Estimates, from a fitted model

compound | ML-estimated band gap [eV]
DyTlSe$_{2}$ (R-3m), 1.5
Bi$_{9}$Se$_{0.36}$S$_{5.64}$O$_{7.5}$, 1.4
NaHoSiO4, 6.5
GaSbSe$_{0.3}$, 0.73
Ba$_{6}$Sm$_{2}$Zr$_{4}$O$_{17}$, 4.7
Sr$_{3}$Li$_{8}$Ni$_{3}$GeO$_{12}$, 3.2
Ga5Zn4CsTe12, 1.7
Ga$_{2}$GePbS$_{6}$, 2.5
P$_{0.2}$Ti$_{0.8}$O$_{2}$, 3.2
As$_{1.98}$Se$_{0.02}$O$_{5}$, 3.9
MgPtN$_{2}$, 1.2
Cu2ZnSnSe3.99S0.01, 1.0
Ca2Bi2Se3O2, 1.1
Ba$_{2}$Rh$_{4}$H$_{2}$O$_{9}$, 1.6
In$_{1.85}$Cu$_{0.44}$Se$_{2.56}$, 1.0
Zn$_{1.98}$Mn$_{0.02}$MoSeO$_{7}$, 4.2